These calculated values have been blurred a little, so none is exact

At the approximate HSE06 level, the nearest-neighbour configuration of the Ta_Hf substitutional defect and an interstitial O atom in HfZrO4 (Pc) (an ordered alloy) (remark: the host may rearrange around Ta_Hf–O_i(-3); the host may rearrange around Ta_Hf–O_i(-4); some electrons of Ta_Hf–O_i(-4) may be the host's own) shows a thermodynamic -3/-4 level above the valence band of 5.15 eV.
According to approximate HSE06, a complex of a tin atom occupying a silicon site and a vacant silicon site in α-quartz SiO2 (remark: Sn_Si–v_Si(-1) can rearrange into a lower defect; Sn_Si–v_Si(-2) can rearrange into a lower defect; Sn_Si–v_Si(-2) may not be converged; Sn_Si–v_Si can rearrange into a lower defect) has an energy of the -1/-2 transition above the valence band top of 4.77 eV.
According to approximate HSE06, interstitial H in bulk 2H-WS2 has a ε(+1/0) referenced to the valence band edge of 0.94 eV.
At the approximate HSE06 level, the Ga_Sn-N_O complex in rutile SnO2 (remark: Ga_Sn–N_O(+3) has rearranged away from the named sites) shows a position of the +3/-1 level above the VBM of 1.48 eV.